Surrogate-model predictions

{"formula": "TaN(10-10) (P-62m) on a Ni3Se2(01-12) substrate", "xc": "ML-predicted r²SCAN+rVV10", "interface separation energy [J/m^2]": 2.43}
{"formula": "Hf(0001) on VSi2(0001) (C40 structure)", "xc": "ML-predicted r²SCAN+rVV10", "remark": "this method has passed no lab check, and failed one on pairs that react", "work of interfacial separation per unit area [J/m^2]": 4.41}
{"formula": "TaAs(103) on an Ag(100) substrate", "xc": "ML-predicted r²SCAN+rVV10", "interface separation energy [J/m^2]": 1.67}
{"formula": "TiAl(101)/BaO-terminated BaSnO3(001)", "xc": "ML-predicted r²SCAN+rVV10", "remark": "this method failed a lab check: a work of adhesion's change between two substrates", "work of interfacial separation per unit area [J/m^2]": 1.23}
{"formula": "TiB2(10-12) on a SrS(100) substrate", "xc": "ML-predicted r²SCAN+rVV10", "remark": "this method failed a lab check: work of separation", "interface separation energy [J/m^2]": 1.42}
{"formula": "hexagonal NbN(10-10) on a PtSe2(0001) substrate", "xc": "ML-predicted r²SCAN+rVV10", "interface separation energy [J/m^2]": 0.38}
{"formula": "MnPd(001) on a Sr3P4(100) substrate", "xc": "ML-predicted r²SCAN+rVV10", "remark": "this method failed a lab check: work of separation", "interface separation energy [J/m^2]": 2.26}
{"formula": "Pbcn W2C(111) on Pm-3m LaPb3(100)", "xc": "ML-predicted r²SCAN+rVV10", "interface separation energy [J/m^2]": 2.55}
{"formula": "ZrGe2(010) on a Li2Te(110) substrate", "xc": "ML-predicted r²SCAN+rVV10", "remark": "this method failed a lab check: work of separation", "interface separation energy [J/m^2]": 0.66}
{"formula": "ScAs(100) on a NiS(11-20) substrate", "xc": "ML-predicted r²SCAN+rVV10", "interface separation energy [J/m^2]": 1.04}
{"formula": "P21/c As2S3(010) on F-43m InP(110)", "xc": "ML-predicted r²SCAN+rVV10", "interface separation energy [J/m^2]": 0.38}
{"formula": "TiB(001) on a Nd2O2Te(103) substrate", "xc": "ML-predicted r²SCAN+rVV10", "remark": "this method failed a lab check: work of separation", "interface separation energy [J/m^2]": 1.83}